ML estimates for real and hypothetical materials.

Within ML-r²SCAN with spin–orbit coupling, ZnFeAlO₄ [Imma] is found to have a CB spin-splitting coefficient α of 0.0000 eV Å. LuBi2O4Cl [P4/mmm] was studied in ML-r²SCAN with spin–orbit coupling, where its CB spin-splitting coefficient α equals 0.0000 eV Å. Bi₇Pa₃O₁₈ [C2/m] was studied in ML-r²SCAN with spin–orbit coupling, where its CB spin-splitting coefficient α equals 0.0000 eV Å. Within ML-r²SCAN with spin–orbit coupling, RaLaAgTe3 [P21/m] is found to have a CB spin-splitting coefficient α of 0.0000 eV Å. Within ML-r²SCAN with spin–orbit coupling, Si₃H₉SGe [P2₁/m] is found to have a CB spin-splitting coefficient α of 0.0000 eV Å. PdNbF₆ [C2/m] was studied in ML-r²SCAN with spin–orbit coupling, where its CB spin-splitting coefficient α equals 0.0000 eV Å. Sr₂ZnSbP [P2₁/m] was studied in ML-r²SCAN with spin–orbit coupling, where its CB spin-splitting coefficient α equals 0.0000 eV Å. Ca₄Tl₃Sn₂Br₁₀Cl₅ [C2] was studied in ML-r²SCAN with spin–orbit coupling, where its CB spin-splitting coefficient α equals 0.4178 eV Å. Within ML-r²SCAN with spin–orbit coupling, GeNbF₇ [P2₁/m] is found to have a CB spin-splitting coefficient α of 0.0000 eV Å. Li₃Ag₃PbBr₈ [R3̄m] was studied in ML-r²SCAN with spin–orbit coupling, where its CB spin-splitting coefficient α equals 0.0000 eV Å. GaAuCl₄ [C2/c] was studied in ML-r²SCAN with spin–orbit coupling, where its CB spin-splitting coefficient α equals 0.0000 eV Å. Within ML-r²SCAN with spin–orbit coupling, TlHgScBr6 [P312] is found to have a CB spin-splitting coefficient α of 0.1757 eV Å. Within ML-r²SCAN with spin–orbit coupling, Li₂O₂ [Pnma] is found to have a CB spin-splitting coefficient α of 0.0000 eV Å. Within ML-r²SCAN with spin–orbit coupling, NaMg₄Si₄B₂₁ [Cc] is found to have a CB spin-splitting coefficient α of 0.0237 eV Å. TaRuP [F4̄3m] was studied in ML-r²SCAN with spin–orbit coupling, where its CB spin-splitting coefficient α equals 0.0731 eV Å. Within ML-r²SCAN with spin–orbit coupling, FeB18H28Ru [R3] is found to have a CB spin-splitting coefficient α of 0.0669 eV Å.